Estimated by a model fitted to DFT

surrogate r2SCAN+rVV10 run on cubic ZrRu (100) on hexagonal Nb2AlC (0001) finished: work of separation = 5.43 J/m²
surrogate r2SCAN+rVV10 run on I4/mmm TiAl3(112) on I4/mmm MoSi2(001) finished: work of separation = 2.91 J/m²
surrogate r2SCAN+rVV10 run on L12 CuAu3 (100) on tetragonal Cr5B3 (001) finished: work of separation = 4.43 J/m²
surrogate r2SCAN+rVV10 run on tetragonal chromium dioxide (110) on orthorhombic zinc orthostannate (100) [spinel (110)] (remark: this method failed a lab check: work of separation) finished: work of separation = 1.68 J/m²
surrogate r2SCAN+rVV10 run on tetragonal iron platinum (001) on trigonal titanium diselenide (0001) finished: work of separation = 1.61 J/m²
surrogate r2SCAN+rVV10 run on tetragonal NbPd3 (112) on hexagonal Ta2GaC (0001) finished: work of separation = 4.82 J/m²
surrogate r2SCAN+rVV10 run on C15 YNi2 (111) on cubic zirconium dodecaboride (111) finished: work of separation = 5.6 J/m²
surrogate r2SCAN+rVV10 run on hcp lutetium (0001) on hexagonal aluminum diboride (0001) finished: work of separation = 4.29 J/m²